{"formula": "CaZn(CO3)2", "sg": "R-3", "case": "Li on Ca's site", "xc": "ML-HSE06", "remark": "further charges may be stable", "acceptor ionization energy (-/0) [eV]": 0.61}